Output of a DFT surrogate

When the Ti2ReGeAu (111) surface (P4/mmm) is calculated with ML-r²SCAN, the surface energy is 1.70 J/m2.
When the SrSe (111) surface (Pm-3m) is calculated with ML-r²SCAN, the surface energy is 0.43 J/m2.